Properties predicted by machine learning (not calculations).

- Hg₂MgTe₃ in #44: ML-HSEsol ε_inf 8.5
- Ta₁₅.₄B₁₁.₈Hf₅.₆O₆₇.₃ glass: ML-DFT (r2SCAN) (remark: a learned potential made the glass) static dielectric constant ε0 12.4
- Zn16GeSi7O32 in I-4: ML-DFT (r2SCAN) bulk modulus B0 131 GPa
- GeC (germanium carbide) in #216, (110) surface: ML-r2SCAN+rVV10 E_surf 2.84 J/m2